ZrZn2/AlAs (001) by ML-r2SCAN → interface energy E_int 0.40 J/m2
RhIn/β-Ga2O3 (001) by ML-r2SCAN → interface energy E_int 1.37 J/m2